Machine-learning estimates, not calculations

Task: estimate the surrogate HSE06 result for a nearest-neighbor pair of an extra, interstitial copper atom and gold in place of one carbon atom in 3C-SiC.
Answer: binding energy (positive if they attract) (Fermi level at mid-gap) 1.12 eV

Task: estimate the ML-estimated HSE result for a nitrogen interstitial defect adjacent to a vanadium interstitial defect in diamond cubic Si.
Answer: binding energy (positive if they attract) (N_i(0) + vanadium_i(+1) → N_i–vanadium_i(+1)) 2.13 eV